Estimated by a model fitted to DFT

With surrogate r2SCAN+rVV10, we obtain for Mo(100) grown on NbB(010) an ideal work of separation (W_sep) of 7.42 J/m2.
Calculations on La(111) on LaB6(111) (calcium hexaboride structure) with surrogate r2SCAN+rVV10 (remark: this method has passed no lab check, and failed one on pairs that react) yield a separation work of 1.92 J/m2.
With surrogate r2SCAN+rVV10, we obtain for Pa-3 PdSb2(111) on P-6m2 LiPd(0001) an ideal work of separation (W_sep) of 2.05 J/m2.
Calculations on CrB4(100) grown on Mg(0001) with surrogate r2SCAN+rVV10 yield an ideal work of separation (W_sep) of 2.97 J/m2.
With surrogate r2SCAN+rVV10, we obtain for Ca2V2O7(100) grown on OsAl2(001) an ideal work of separation (W_sep) of 2.39 J/m2.
Calculations on Fm-3m Cu(100) on Pm-3m TmAu(110) with surrogate r2SCAN+rVV10 yield an ideal work of separation (W_sep) of 2.84 J/m2.
Calculations on TiB(101) grown on cubic ZnS(100) with surrogate r2SCAN+rVV10 (remark: this method failed a lab check: work of separation) yield an ideal work of separation (W_sep) of 2.88 J/m2.
Calculations on Ca(100) grown on Ho2O2Se(01-11) with surrogate r2SCAN+rVV10 (remark: this method failed a lab check: work of separation) yield an ideal work of separation (W_sep) of 1.7 J/m2.
Calculations on HfTe3(001) grown on α-W(100) with surrogate r2SCAN+rVV10 yield an ideal work of separation (W_sep) of 2.26 J/m2.
Calculations on NaBr(100) grown on YPO4(110) with surrogate r2SCAN+rVV10 yield an ideal work of separation (W_sep) of 0.41 J/m2.
With surrogate r2SCAN+rVV10, we obtain for Ho(0001) grown on LaTe(100) an ideal work of separation (W_sep) of 1.4 J/m2.
Calculations on Cd(0001) grown on Fe2B(101) with surrogate r2SCAN+rVV10 yield an ideal work of separation (W_sep) of 1.86 J/m2.
Calculations on BaAg2(121) grown on hexagonal MoTe2(0001) with surrogate r2SCAN+rVV10 (remark: this method failed a lab check: work of separation) yield an ideal work of separation (W_sep) of 0.79 J/m2.
Calculations on InN(11-20) grown on AlInAs2(001) [zincblende (100)] with surrogate r2SCAN+rVV10 yield an ideal work of separation (W_sep) of 1.57 J/m2.
Calculations on Li(110) grown on Yb(111) with surrogate r2SCAN+rVV10 yield an ideal work of separation (W_sep) of 1.28 J/m2.
With surrogate r2SCAN+rVV10, we obtain for WSi2(101) grown on NbIr(100) an ideal work of separation (W_sep) of 4.69 J/m2.
With surrogate r2SCAN+rVV10, we obtain for HoHg(111) grown on Ag3Sn(100) an ideal work of separation (W_sep) of 1.99 J/m2.
With surrogate r2SCAN+rVV10, we obtain for P6/mmm YbSi2(11-20) on Fm-3m NdSe(100) an ideal work of separation (W_sep) of 1.32 J/m2.
Calculations on hexagonal YSi2(10-11) grown on monoclinic MoO2(10-1) with surrogate r2SCAN+rVV10 yield an ideal work of separation (W_sep) of 1.53 J/m2.
With surrogate r2SCAN+rVV10, we obtain for BaPd(010) grown on tetragonal MoO2(100) an ideal work of separation (W_sep) of 1.51 J/m2.
Calculations on Re(0001) grown on V3Sb(100) with surrogate r2SCAN+rVV10 yield an ideal work of separation (W_sep) of 4.34 J/m2.
Calculations on Fm-3m Ag(111) on Fd-3m NdMg2(111) with surrogate r2SCAN+rVV10 yield an ideal work of separation (W_sep) of 1.88 J/m2.
Calculations on Sn(101) grown on HfSi2(001) with surrogate r2SCAN+rVV10 yield an ideal work of separation (W_sep) of 1.5 J/m2.
Calculations on Ti3AlC2(0001) grown on As2Te3(100) with surrogate r2SCAN+rVV10 (remark: this method failed a lab check: work of separation) yield an ideal work of separation (W_sep) of 3.16 J/m2.
With surrogate r2SCAN+rVV10, we obtain for I4/mmm Pt2Si(100) on Pm-3m ZrRh3(100) an ideal work of separation (W_sep) of 3.98 J/m2.
Calculations on Pm-3m LaZn(110) on I4/mcm Cr5B3(001) with surrogate r2SCAN+rVV10 yield an ideal work of separation (W_sep) of 3.29 J/m2.
Calculations on MoSi2(101) grown on BaSnF6(11-20) with surrogate r2SCAN+rVV10 (remark: this method failed a lab check: work of separation) yield an ideal work of separation (W_sep) of 0.5 J/m2.
With surrogate r2SCAN+rVV10, we obtain for Nb3Au(100) grown on KPrO2(10-14) (remark: this method failed a lab check: work of separation) an ideal work of separation (W_sep) of 1.35 J/m2.
Calculations on Sr(111) on MoN-ended MoN(11−20) (δ-MoN structure) with surrogate r2SCAN+rVV10 (remark: this method has passed no lab check, and failed one on pairs that react) yield a separation work of 1.98 J/m2.
Calculations on La(001)/RhSi(001) with surrogate r2SCAN+rVV10 (remark: this method has passed no lab check, and failed one on pairs that react) yield a separation work of 2.93 J/m2.
With surrogate r2SCAN+rVV10, we obtain for Im-3m Li(110) on R-3m SrCN2(01-12) (remark: this method failed a lab check: work of separation) an ideal work of separation (W_sep) of 0.67 J/m2.
Calculations on TiAl3(001) grown on HfSiO4(101) with surrogate r2SCAN+rVV10 (remark: this method failed a lab check: work of separation) yield an ideal work of separation (W_sep) of 1.59 J/m2.